Estimated by a model fitted to DFT

compound  theory  remark  W_sep [J/m2]
C2/c Ta₆S(001)/I4₁/amd Sn(110) stack  surrogate r2SCAN+rVV10  -  3.48
Pm3̄m ThTe(111)/Pm3̄m ScPd₃(100) stack  surrogate r2SCAN+rVV10  -  3.38
P4/mmm TaRu(101) on P-4m2 InGaAs2(112) [zincblende (110)]  surrogate r2SCAN+rVV10  this method failed a lab check: work of separation  2.26
P6₄22 TaSi₂(0001)/P6₃/mmc Ru(0001) stack  surrogate r2SCAN+rVV10  -  5.6
P6₃/mmc Hf(0001)/Pm3̄m Cu₃Au(111) stack  surrogate r2SCAN+rVV10  -  3.92
Pm3̄m TaIr₃(100)/I4/m Zr₅Te₄(110) stack  surrogate r2SCAN+rVV10  -  2.7
Im-3m Nb(100) on I-42m Ag2BaGeS4(001)  surrogate r2SCAN+rVV10  this method failed a lab check: work of separation  2.95
Fm3̄m Co₂MnAl(100)/P4̄m2 InGaAs₂(100) [zincblende (110)] stack  surrogate r2SCAN+rVV10  this method failed a lab check: work of separation  2.29
R3̄m MoB₂(101̄4)/Fm3̄m Ca(100) stack  surrogate r2SCAN+rVV10  -  2.31
Cmcm NbB(010)/Fm3̄m HfC(100) stack  surrogate r2SCAN+rVV10  -  5.57
Pm3̄m RuAl(110)/F4̄3m CuI(110) stack  surrogate r2SCAN+rVV10  this method failed a lab check: work of separation  1.37
6H SiC(10-10) on Pmn21 Cu2MgSiS4(010)  surrogate r2SCAN+rVV10  -  1.53
P6̄m2 WC(112̄0)/I4/mmm ZrH₂(101) stack  surrogate r2SCAN+rVV10  -  3.55
Pm-3m YMg(111) on F-43m CdTe(111)A  surrogate r2SCAN+rVV10  this method failed a lab check: work of separation  1.93
I4/mcm CuAl₂(211)/Fm3̄m Pb(100) stack  surrogate r2SCAN+rVV10  -  1.31
I4/mmm Pa(110) on P4/nmm InBi(102)  surrogate r2SCAN+rVV10  -  1.78